Surrogate-model predictions

TiSi(110) on CsAu(110) by ML-predicted r2SCAN+rVV10 (remark: this method failed a lab check: work of separation) -> work of separation W_sep 1.06 J/m2
LaPb3(100) on β-W(110) by ML-predicted r2SCAN+rVV10 -> work of separation W_sep 2.74 J/m2
interface between TiN(001) and tugarinovite-type MoO2(010) by ML-predicted r2SCAN+rVV10 (remark: this method has passed no lab check, and failed one on pairs that react) -> work of separation W_sep 1.71 J/m2
YbHg(111) on CaTi2O4(010) by ML-predicted r2SCAN+rVV10 -> work of separation W_sep 1.81 J/m2